Rough figures, taken from calculations and perturbed at random

Q: What does approximate HSE06 give for Si on Hf's site next to a vacancy of Zr in HfZrO4 [Pc] (an ordered alloy) (remark: the host may rearrange around Si_Hf–v_Zr(-1); Si_Hf–v_Zr can rearrange into a lower defect; the host may rearrange around v_Zr(-1); v_Zr can rearrange into a lower defect)?
A: The binding energy (positive if they attract) (Si_Hf(0) + v_Zr(-1) → Si_Hf–v_Zr(-1)) is 0.96 eV.

Task: estimate the approximate HSE06 result for Ca on Hf's site next to W on Hf's site in monoclinic HfO2 [P21/c].
Answer: binding energy (positive if they attract) (Ca_Hf(-2) + W_Hf(+2) → Ca_Hf–W_Hf(0)) 1.01 eV

Task: estimate the approximate HSE06 result for the complex formed by an iron atom occupying a gallium lattice site and a germanium atom occupying a gallium lattice site (Fe_Ga–Ge_Ga) in wurtzite gallium nitride [No. 186].
Answer: binding energy (positive if they attract) (between neutral defects) 2.06 eV

Task: estimate the approximate HSE06 result for the complex formed by aluminum at a substitutional site and silicon at a substitutional site (Al_C–Si_C) in carbon [No. 227].
Answer: binding energy (positive if they attract) (Al_C(0) + Si_C(0) → Al_C–Si_C(0)) -1.38 eV

Q: What does approximate HSE06 give for the complex formed by an aluminum atom occupying a zirconium lattice site and a silicon atom occupying a zirconium lattice site (Al_Zr–Si_Zr) in baddeleyite (zirconia)?
A: The binding energy (positive if they attract) (between neutral defects) is 1 eV.

Q: What does approximate HSE06 give for the complex formed by an aluminum atom occupying a gallium lattice site and a zirconium atom occupying a gallium lattice site (Al_Ga–Zr_Ga) in monoclinic gallium oxide?
A: The binding energy (positive if they attract) (between neutral defects) is 0.17 eV.

Task: estimate the approximate HSE06 result for Ga on Al's site next to interstitial H in θ-Al2O3 [C2/m].
Answer: binding energy (positive if they attract) (Ga_Al(0) + H_i(+1) → Ga_Al–H_i(+1)) 0.22 eV

Task: estimate the approximate HSE06 result for the complex formed by a titanium atom occupying a hafnium lattice site and an yttrium atom occupying a hafnium lattice site (Ti_Hf–Y_Hf) in zircon-type hafnium silicate.
Answer: binding energy (positive if they attract) (Ti_Hf(0) + Y_Hf(0) → Ti_Hf–Y_Hf(0)) 0.36 eV

Task: estimate the approximate HSE06 result for Si on As's site next to Si on As's site in cubic BAs [F-43m].
Answer: binding energy (positive if they attract) (Si_As(-1) + Si_As(-1) + h⁺ → Si_As–Si_As(-1)) 0.16 eV

Task: estimate the approximate HSE06 result for the complex formed by a magnesium atom occupying a silicon lattice site and a phosphorus atom occupying a carbon lattice site (Mg_Si–P_C) in 4H-silicon carbide.
Answer: binding energy (positive if they attract) (Fermi level at the conduction band's bottom) 1.48 eV

Task: estimate the approximate HSE06 result for the complex formed by a tin atom occupying a gallium lattice site and a hydrogen interstitial defect (Sn_Ga–Hᵢ) in IGZO [No. 10] (compositionally ordered alloy).
Answer: binding energy (positive if they attract) (between neutral defects) 0.05 eV

Q: What does approximate HSE06 give for the complex formed by an oxygen interstitial defect and an oxygen interstitial defect (Oᵢ–Oᵢ) in diamond-cubic germanium [No. 227]?
A: The binding energy (positive if they attract) (O_i(0) + O_i(0) → O_i–O_i(0)) is 0.29 eV.

Q: What does approximate HSE06 give for the complex formed by a carbon atom occupying an oxygen lattice site and a tin atom occupying a silicon lattice site (C_O–Sn_Si) in quartz (silica) [No. 154] (remark: C_O–Sn_Si(-2) has rearranged away from the named sites)?
A: The binding energy (positive if they attract) (Fermi level at the conduction band's bottom) is -0.23 eV.

Task: estimate the approximate HSE06 result for the complex formed by an aluminum atom occupying a silicon lattice site and a carbon atom occupying a nitrogen lattice site (Al_Si–C_N) in beta-silicon nitride.
Answer: binding energy (positive if they attract) (Al_Si(-1) + C_N(0) → Al_Si–C_N(-1)) -0.12 eV

Task: estimate the approximate HSE06 result for Y on Al's site next to Zr on Al's site in wurtzite AlN [P63mc].
Answer: binding energy (positive if they attract) (Y_Al(0) + Zr_Al(+1) → Y_Al–Zr_Al(+1)) -0.09 eV

Q: What does approximate HSE06 give for the complex formed by phosphorus at a substitutional site and a nickel interstitial defect (P_Si–Niᵢ) in c-silicon?
A: The binding energy (positive if they attract) (Fermi level at mid-gap) is -0.2 eV.

Q: What does approximate HSE06 give for the complex formed by a carbon atom occupying a phosphorus lattice site and a cadmium atom occupying an indium lattice site (C_P–Cd_In) in zincblende indium phosphide [No. 216] (remark: C_P–Cd_In(+2) can rearrange into a lower defect; the host may rearrange around C_P–Cd_In(+2); C_P–Cd_In can rearrange into a lower defect)?
A: The binding energy (positive if they attract) (C_P(-1) + Cd_In(-1) + 4 h⁺ → C_P–Cd_In(+2)) is 0.47 eV.

Q: What does approximate HSE06 give for the complex formed by an indium atom occupying a tin lattice site and a zinc atom occupying a tin lattice site (In_Sn–Zn_Sn) in cassiterite (tin dioxide) (remark: the host may rearrange around In_Sn–Zn_Sn(0))?
A: The binding energy (positive if they attract) (between neutral defects) is 1.28 eV.

Task: estimate the approximate HSE06 result for the complex formed by a nitrogen atom occupying an oxygen lattice site and a nitrogen atom occupying an oxygen lattice site (N_O–N_O) in A-lanthanum oxide (remark: the host may rearrange around N_O–N_O(+8); N_O–N_O(+8) may not be converged; the host may rearrange around N_O(+7); N_O(+7) may not be converged; a level of N_O–N_O may be missing).
Answer: binding energy (positive if they attract) (Fermi level at the host's own trapped hole's level) -3.1 eV

Q: What does approximate HSE06 give for Al on Mg's site next to Al on Mg's site in MgO [Fm-3m]?
A: The binding energy (positive if they attract) (Fermi level at the valence band's top) is 0.17 eV.